Output of a DFT surrogate for known or invented materials

With ML-r²SCAN+rVV10, we obtain for rhombohedral Ga2PdCs (space group R-3m) a modulus of rigidity of 16.8 GPa.